Surrogate-model predictions

wurtzite AlN in P63mc, Sn on Al's site next to interstitial H
functional: ML-predicted HSE06
remark: shallow levels aren't counted
(2+/0) thermodynamic transition level above the valence band edge: 2.44 eV

zinc-blende gallium(III) arsenide, complex formed by Ga-site Zn and Ga-site Cd
functional: surrogate HSE06
association energy (isolated defects minus complex) for Cd_Ga′ + Zn_Ga′ + h⁺ → (Cd_Ga–Zn_Ga)′: -0.02 eV

zinc-blende ZnS in F-43m, #216, interstitial Pd (Pd_i) diffusion, doubly positive
functional: surrogate HSE06
migration barrier: 0.79 eV

zinc-blende ZnSe in F-43m, #216, complex formed by Se-site Si and Zn-site Li
functional: ML-estimated HSE06
remark: shallow levels aren't counted
(-/2-) thermodynamic transition level above the valence band edge: 1.7 eV

polar orthorhombic hafnium dioxide in Pca21, #29, vacancy-mediated P diffusion on the O sublattice, singly positive
functional: ML-estimated r2SCAN
migration barrier: 1.67 eV

wurtzite beryllia in P63mc, #186, interstitial W (W_i) diffusion, net charge +6
functional: ML-r2SCAN
migration barrier: 3.8 eV

zirconium orthosilicate in I41/amd, #141, complex formed by Zr-site Ti and Zr-site Li
functional: ML-estimated HSE06
association energy (isolated defects minus complex) for Li_Zr′′′ + Ti_Zr^× → (Li_Zr–Ti_Zr)′′′: 0.24 eV

alpha-aluminium oxide, complex formed by F at an interstitial site and Cl at an interstitial site
functional: ML-HSE06
remark: shallow levels aren't counted
(0/-) thermodynamic transition level above the valence band edge: 3.92 eV

hcp cobalt in P63/mmc, #194, vacancy-mediated Cr diffusion on the Co sublattice
functional: surrogate r2SCAN
migration barrier: 0.77 eV

LaAlO3 in R-3c, W migration by the interstitial mechanism, rhombohedral, charge +6
functional: ML-r2SCAN
migration barrier: 3.78 eV

diamond-cubic germanium in Fd-3m, #227, vacancy-mediated Fe diffusion on the Ge sublattice, doubly negative
functional: ML-estimated r2SCAN
migration barrier: 1.11 eV

low quartz (silicon dioxide), complex formed by N at an interstitial site and Si-site Zn
functional: ML-predicted HSE06
remark: shallow levels aren't counted
(0/-) thermodynamic transition level above the valence band edge: 2.62 eV

MgO in Fm-3m, Li on Mg's site next to interstitial F
functional: estimated HSE06
association energy (isolated defects minus complex) for EF at the VBM: 1.1 eV

diamond (carbon), complex formed by N at an interstitial site and a substitutional P atom
functional: surrogate HSE06
association energy (isolated defects minus complex) for neutral pair from neutral constituents: 3.33 eV

zinc-blende gallium antimonide, complex formed by Sb-site F and Ga-site Be
functional: estimated HSE06
association energy (isolated defects minus complex) for EF at midgap: 0.5 eV

rhombohedral yttrium oxyfluoride in R-3m, #166, interstitial Ta (Ta_i) diffusion, doubly positive
functional: ML-r2SCAN
migration barrier: 1.86 eV

rock-salt titanium mononitride in Fm-3m, #225, vacancy-mediated vanadium diffusion on the N sublattice
functional: ML-predicted r2SCAN
migration barrier: 3.78 eV

Cu2O in Pn-3m, interstitial Be next to interstitial Cu
functional: estimated HSE06
association energy (isolated defects minus complex) for neutral pair from neutral constituents: 0.91 eV

diamond cubic Si in Fd-3m, O on Si's site next to interstitial Ni
functional: estimated HSE06
association energy (isolated defects minus complex) for O_Si′ + Ni_i^× → (O_Si–Ni_i)′: 0.99 eV

ordered Hf0.5Zr0.5O2 in Pc, #7, complex formed by Zr-site Ti and Zr-site Na, alloy in an ordered configuration
functional: ML-HSE06
association energy (isolated defects minus complex) for Fermi level at the host's own trapped hole's level: 0.21 eV

wurtzite gallium(III) nitride, complex formed by Li at an interstitial site and F at an interstitial site
functional: surrogate HSE06
association energy (isolated defects minus complex) for F_i′ + Li_i^• → (F_i–Li_i)^×: 0.91 eV

bixbyite In2O3 in Ia-3, Be on In's site next to Hf on In's site
functional: surrogate HSE06
association energy (isolated defects minus complex) for Be_In^× + Hf_In^• → (Be_In–Hf_In)^•: 0.2 eV

HfSiO4 in I41/amd, Fe on Hf's site next to Ga on Hf's site
functional: surrogate HSE06
remark: shallow levels aren't counted
(+/0) thermodynamic transition level above the valence band edge: 0.62 eV

monoclinic ZrO2 in P21/c, Hf on Zr's site next to interstitial Cu
functional: ML-estimated HSE06
association energy (isolated defects minus complex) for Hf_Zr^× + Cu_i^•• → (Hf_Zr–Cu_i)^••: 0 eV